Approximate values from a learned model for materials that may not exist.

Task: estimate the ML-r2SCAN+rVV10 result for tetragonal Hf3Ge2(110)/cubic AlAs(110) (remark: this method failed a lab check).
Answer: ideal work of separation 2.48 J m-2

Task: estimate the ML-r2SCAN+rVV10 result for orthorhombic Cd2GeAs4(100)/trigonal SrMg2Bi2(0001) (remark: this method failed a lab check).
Answer: ideal work of separation 0.69 J m-2

Q: What does ML-r2SCAN+rVV10 give for tetragonal CaGeN2(001)/cubic LiCl(100) (remark: this method failed a lab check)?
A: The ideal work of separation is 0.72 J m-2.

Q: What does ML-r2SCAN+rVV10 give for cubic MgS(100)/rhombohedral MgAl2Se4(0001), lattice match 2 (remark: this method failed a lab check)?
A: The ideal work of separation is 0.24 J m-2.

Task: estimate the ML-r2SCAN+rVV10 result for I41/amd Sn(101) on Fdd2 Ba3P4(100) (remark: this method failed a lab check).
Answer: ideal work of separation 0.94 J m-2

Task: estimate the ML-r2SCAN+rVV10 result for Ibam Ba2ZnSb2(010) on P-3m1 CaO2H2(0001) (remark: this method failed a lab check).
Answer: ideal work of separation 0.45 J m-2

Task: estimate the ML-r2SCAN+rVV10 result for P-4m2 Ga2AsP(112) [zincblende (110)] on Fm-3m Au(110), fit 4 (remark: this method failed a lab check).
Answer: ideal work of separation 1.54 J m-2

Q: What does ML-r2SCAN+rVV10 give for tetragonal HfO2(001)/monoclinic ZrS3(001) (remark: this method failed a lab check)?
A: The ideal work of separation is 0.33 J m-2.

Task: estimate the ML-r2SCAN+rVV10 result for cubic Fe(110)/cubic Cu(111), lattice match 4 (remark: this method failed a lab check).
Answer: ideal work of separation 4.02 J m-2

Q: What does ML-r2SCAN+rVV10 give for orthorhombic NaMgF3(001)/cubic SrF2(111) (remark: this method failed a lab check)?
A: The ideal work of separation is 0.79 J m-2.

Q: What does ML-r2SCAN+rVV10 give for cubic Nb3Sn(100)/orthorhombic CaH2(100) (remark: this method failed a lab check)?
A: The ideal work of separation is 1.74 J m-2.

Q: What does ML-r2SCAN+rVV10 give for cubic NdSe(100)/cubic Mg3NF3(100) (remark: this method failed a lab check)?
A: The ideal work of separation is 0.62 J m-2.

Task: estimate the ML-r2SCAN+rVV10 result for Cmc21 Si2N2O(110) on Fddd RuAl2(001) (remark: this method failed a lab check).
Answer: ideal work of separation 2.09 J m-2

Q: What does ML-r2SCAN+rVV10 give for tetragonal FePt(101)/hexagonal GaN(10-10), lattice match 3 (remark: this method failed a lab check)?
A: The ideal work of separation is 2.47 J m-2.

Task: estimate the ML-r2SCAN+rVV10 result for Pm-3m ScF3(110) on Cc Cu2GeS3(010) (remark: this method failed a lab check).
Answer: ideal work of separation 0.83 J m-2

Q: What does ML-r2SCAN+rVV10 give for Fm-3m Co(100) on R-3c Zr3O(10-11) (remark: this method failed a lab check)?
A: The ideal work of separation is 3.61 J m-2.

Q: What does ML-r2SCAN+rVV10 give for F-43m BN(110) on Pnma TiSi(110) (remark: this method failed a lab check)?
A: The ideal work of separation is 1.53 J m-2.

Q: What does ML-r2SCAN+rVV10 give for monoclinic Hf2Te(001)/trigonal Ta2C(0001) (remark: this method failed a lab check)?
A: The ideal work of separation is 2.62 J m-2.

Task: estimate the ML-r2SCAN+rVV10 result for I41/amd YSi2(001) on P21/m MoTe2(001) (remark: this method failed a lab check).
Answer: ideal work of separation 0.51 J m-2

Q: What does ML-r2SCAN+rVV10 give for I-42d CdSiAs2(110) on Fd-3m HfW2(110) (remark: this method failed a lab check)?
A: The ideal work of separation is 3.49 J m-2.

Task: estimate the ML-r2SCAN+rVV10 result for cubic ScN(100)/hexagonal ThNi2(10-11) (remark: this method failed a lab check).
Answer: ideal work of separation 1.97 J m-2

Q: What does ML-r2SCAN+rVV10 give for hexagonal BaAg5(11-21)/W(100) (Im-3m) (remark: this method failed a lab check)?
A: The ideal work of separation is 2.72 J m-2.

Task: estimate the ML-r2SCAN+rVV10 result for R-3m KErTe2(10-14) on R-3m B6O(10-11) (remark: this method failed a lab check).
Answer: ideal work of separation 1.41 J m-2

Q: What does ML-r2SCAN+rVV10 give for tetragonal AlInAs2(001) [zincblende (100)]/tetragonal BaSrTi2O6(110) [perovskite (100)] (remark: this method failed a lab check)?
A: The ideal work of separation is 1.09 J m-2.